Surrogate-model predictions

{"compound": "Fm-3m Au(111) grown on Cmcm DyCl3(010)", "method": "ML-predicted r2SCAN+rVV10", "remark": "this method failed a lab check: work of separation", "work of separation [J/m²]": 0.37}
{"compound": "Fd-3m PrPt2(110) on P63/mmc Ta2GaC(0001)", "method": "ML-predicted r2SCAN+rVV10", "work of separation [J/m²]": 4.2}
{"compound": "Fm-3m Co2MnSn(111) grown on C2/m TaTe2(20-1)", "method": "ML-predicted r2SCAN+rVV10", "work of separation [J/m²]": 1.8}
{"compound": "Pm-3m TiRe(100) grown on Fm-3m AgCl(100)", "method": "ML-predicted r2SCAN+rVV10", "remark": "this method failed a lab check: work of separation", "work of separation [J/m²]": 2.29}
{"compound": "Fm-3m NiSi2(111) grown on Cmcm Ta3N5(110)", "method": "ML-predicted r2SCAN+rVV10", "remark": "this method failed a lab check: work of separation", "work of separation [J/m²]": 1.63}
{"compound": "Fd-3m MgSc2S4(110) on P-62m NaO(10-10)", "method": "ML-predicted r2SCAN+rVV10", "work of separation [J/m²]": 1.35}
{"compound": "P6/mmm NbAu2(10-11) grown on I4/mmm Pa(110)", "method": "ML-predicted r2SCAN+rVV10", "work of separation [J/m²]": 3.74}
{"compound": "I41/amd Sn(101) on I-42d ZnCN2(110)", "method": "ML-predicted r2SCAN+rVV10", "remark": "this method failed a lab check: work of separation", "work of separation [J/m²]": 0.49}